Surrogate-model predictions for materials that may not exist:

1. triclinic Zn2Mo3As2W6Se23 (space group P-1): ML-r²SCAN+rVV10 spontaneous magnetization 0.004 T
2. trigonal MgNi2H4Rh2Cl3 (space group P3m1): ML-r²SCANh magnetization M 0.001 μB/atom
3. tetragonal Ca6MgAg2Sn8Pd9 (space group P4/nmm): ML-r²SCAN bulk modulus of elasticity 77 GPa
4. orthorhombic RbLiNpTe3 (space group Cmcm): ML-r²SCAN+rVV10 crystal binding energy relative to isolated atoms 3.74 eV per atom